Surrogate-model predictions

ML-predicted r2SCAN+rVV10 run on P6₃/mmc MoTe₂(0001) covered by P4/mmm Ba₂Nb₅O₉(001) (remark: this method failed a lab check: work of separation) finished: interface separation energy = 0.79 J/m^2